# Predictions of a model fitted to DFT for materials that may not exist

Ni3Zn2As (P4/mmm); ML-r2SCAN meta-GGA; bare plasma frequency ω_pl: 5.45 eV
La2PtZn16 (R3m); ML-r2SCAN meta-GGA; bare plasma frequency ω_pl: 3.33 eV
AgGa12Cd2Li3 (C2/c, monoclinic); ML-r2SCAN meta-GGA; bare plasma frequency ω_pl: 4.91 eV
Rh3Fe2Nb (Cmmm, orthorhombic); ML-r2SCAN meta-GGA; bare plasma frequency ω_pl: 3.82 eV
Mg4Sr2Sn5 (P2/m); ML-r2SCAN meta-GGA; bare plasma frequency ω_pl: 4.44 eV
Sn4AuRh3Sr2 (P-4m2, tetragonal); ML-r2SCAN meta-GGA; bare plasma frequency ω_pl: 4.14 eV
GaNi4Mn3 (I4/mmm, tetragonal); ML-r2SCAN meta-GGA; bare plasma frequency ω_pl: 5.51 eV
Al2ZnMg6 (P-62m, hexagonal); ML-r2SCAN meta-GGA; bare plasma frequency ω_pl: 6.12 eV
Mo2Sc5C7 (Cmmm, orthorhombic); ML-r2SCAN meta-GGA; bare plasma frequency ω_pl: 2.58 eV
CaScBi4Pd4 (P21212); ML-r2SCAN+rVV10; bare plasma frequency ω_pl: 3.24 eV
In12RhY4 (Im-3m, cubic); ML-r2SCAN meta-GGA; bare plasma frequency ω_pl: 3.51 eV
Ga2AuRh4Mn (P4/mmm, tetragonal); ML-r2SCAN meta-GGA; bare plasma frequency ω_pl: 4.00 eV
Pt3Ba8S (R-3m, rhombohedral); ML-r2SCAN+rVV10; bare plasma frequency ω_pl: 1.99 eV
Sc4GeP2Te (P2/m, monoclinic); ML-r2SCAN+rVV10; bare plasma frequency ω_pl: 2.48 eV
filled skutterudite Co4KSb12; ML-r2SCAN meta-GGA; bare plasma frequency ω_pl: 1.88 eV
TiHfAuC (P-3m1); ML-r2SCAN meta-GGA; bare plasma frequency ω_pl: 3.20 eV